Within ML-r2SCAN+rVV10, monolayer WSi2N4 on Td-WTe2 is found to have an ideal work of separation (unrelaxed) of 0.3 J/m^2.
a TiN(100) contact to monolayer WSi₂N₄ was studied in ML-r2SCAN+rVV10, where its ideal work of separation (unrelaxed) equals 0.5 J/m^2.
a V(110) contact to monolayer α-In₂Se₃ (tetrahedral In down) was studied in ML-r2SCAN+rVV10, where its ideal work of separation (unrelaxed) equals 5.7 J/m^2.
a Ni(111) contact to monolayer arsenene was studied in ML-r2SCAN+rVV10, where its ideal work of separation (unrelaxed) equals 1.7 J/m^2.
a ZrSiTe contact to monolayer Sb₂Te₃ was studied in ML-r2SCAN+rVV10, where its ideal work of separation (unrelaxed) equals 0.3 J/m^2.
Within ML-r2SCAN+rVV10, a Hf(0001) contact to monolayer MoSSe (Se side down) is found to have an ideal work of separation (unrelaxed) of 2.1 J/m^2.
Within ML-r2SCAN+rVV10, a TaSe₂ contact to monolayer Bi₂Se₃ is found to have an ideal work of separation (unrelaxed) of 0.3 J/m^2.
a 1T-TaS₂ contact to monolayer HfSe₂ was studied in ML-r2SCAN+rVV10, where its ideal work of separation (unrelaxed) equals 0.3 J/m^2.
a Bi(011̄2) contact to monolayer WS₂ was studied in ML-r2SCAN+rVV10, where its ideal work of separation (unrelaxed) equals 0.3 J/m^2.
Within ML-r2SCAN+rVV10, an Ag(110) contact to monolayer Bi₂Se₃ is found to have an ideal work of separation (unrelaxed) of 0.8 J/m^2.
an Al(100) contact to monolayer TiS₃ was studied in ML-r2SCAN+rVV10, where its ideal work of separation (unrelaxed) equals 2.4 J/m^2.
an In(001) contact to monolayer h-BN was studied in ML-r2SCAN+rVV10, where its ideal work of separation (unrelaxed) equals 0.3 J/m^2.
a TiTe₂ contact to monolayer BiOBr was studied in ML-r2SCAN+rVV10, where its ideal work of separation (unrelaxed) equals 0.2 J/m^2.
a Tl(101̄0) contact to monolayer HfSe₂ was studied in ML-r2SCAN+rVV10, where its ideal work of separation (unrelaxed) equals 0.5 J/m^2.
monolayer GaSe on Ir(110) was studied in ML-r2SCAN+rVV10, where its ideal work of separation (unrelaxed) equals 1.3 J/m^2.
a Bi(0001) contact to monolayer MoSi₂N₄ was studied in ML-r2SCAN+rVV10, where its ideal work of separation (unrelaxed) equals 0.2 J/m^2.